These calculated values have been blurred a little, so none is exact.

Going by approximate r2SCAN, the three-dimensional migration energy for migration of the silver interstitial in ordered zincblende In$_{0.5}$Ga$_{0.5}$As (No. 115, charge state +1) should be 0.32 eV.
As for migration of the zirconium interstitial in ordered crystalline IGZO (No. 10, charge state +4) (remark: In r2SCAN a form with the displaced host atom further from the guest, or the host further rearranged, lies up to 0.9 eV below the lowest compact form), the upper limit of the migration energy for three-dimensional diffusion with approximate r2SCAN comes out at 1.64 eV.
The entry for the Si/amorphous Ni$_{0.50}$Si$_{0.50}$ interface (sample 3) with P in place of Si at site 4 of layer 1 (neighboring atoms: 1 Ni and 4 Si) records the approximate HSE06 + spin-orbit coupling segregation energy relative to the bulk as about -1.00 eV.
The approximate r2SCAN E$_{mig}$ within the (0 0 1) plane for migration of the germanium interstitial in wurtzite zinc oxide (No. 186, charge state +4) (remark: In r2SCAN a form with the displaced host atom further from the guest, or the host further rearranged, lies up to 0.5 eV below the lowest compact form) is 1.45 eV.
For Ga on Al's site next to interstitial N in wurtzite AlN (P63mc), the binding energy for E$_F$ at midgap (energy cost of separating the pair) expected from approximate HSE06 is 0.4 eV.
If you need the upper limit of the migration energy for three-dimensional diffusion for migration of the lithium interstitial in ordered ferroelectric Hf$_{0.5}$Zr$_{0.5}$O$_2$ (No. 7, charge state +1), approximate r2SCAN gives 2.62 eV.
Entry for migration of the bromine interstitial in zincblende cadmium telluride (No. 216, charge state +1): approximate r2SCAN three-dimensional migration energy = about 0.86 eV.
For reference, the approximate HSE06 + spin-orbit coupling electron Schottky barrier shift Δφ$_{Bn}$ for the P-on-Si substitution with 1 Co and 4 Si neighbours in the film of the a-Co$_{0.50}$Si$_{0.50}$-on-Si contact (site 1, sample 2) is -0.18 eV.
Approximate r2SCAN puts the highest transition-state energy among solute hops for the nitrogen–vacancy pair moving on the oxygen sublattice in hexagonal lanthanum oxide (No. 164, charge state -1) (remark: At the highest saddle the closed shell isn't the lowest electronic state) at about 2.3 eV.
The entry for 1L-PtSeTe/1L-WS$_2$ (remark: this method failed a lab check: barrier for holes) records the approximate r²SCAN+rVV10 with HSE06 band edges valence band offset E$_v$(bottom layer) − E$_v$(top layer) as -0.69 eV.
System: 1L-HfSe$_3$/1L-PtSe$_2$ (remark: this method failed a lab check: barrier for holes); functional: approximate r²SCAN+rVV10 with HSE06 band edges; valence band offset E$_v$(bottom layer) − E$_v$(top layer): 0.1 eV.
